ML estimates (not first-principles results):

Tb2OsB6 [Pbam, No. 55]
functional: ML-DFT (r2SCAN)
Debye temperature θ_D: 663 K

Hf4Cu3GeAs4 [C2/m]
functional: ML-DFT (r2SCAN)
unscreened plasma energy (minimum over polarisation directions): 2.8 eV